Approximate values from a learned model for possibly hypothetical materials (not first-principles results):

According to ML-r2SCAN, YZrRhIr in P4mm has an elastic stiffness C11 of 193 GPa.